Values estimated by a neural network for real and hypothetical materials

When the Re(101̄0)/BiOBr monolayer junction is calculated with ML-r2SCAN+rVV10, the unrelaxed work of adhesion is 0.64 J m⁻².